Machine-learning estimates, not calculations

{"compound": "monoclinic ZrO₂", "system": "(Ti_Zr + Ga_O) complex", "method": "surrogate HSE06", "remark": "shallow levels aren't counted", "charge-state transition level (0/-) referenced to the VBM [eV]": 3.2}